Rough figures, taken from calculations and perturbed at random

| Crystal | Case | Theory | Fixed-charge binding energy (q = -1) [eV] |
|---|---|---|---|
| m-HfO2 | vacancy on the O sublattice in the first coordination shell of a single Y atom replacing Hf | approximate HSE06 | 0.29 |